Estimates, from a fitted model

The ML-estimated lattice constant c of GaTi₂Br (P6₃/mmc, #194) takes the value 9.6 Å. The ML-estimated lattice constant c of Zr₂CN (P6₃/mmc, #194) takes the value 11.4 Å.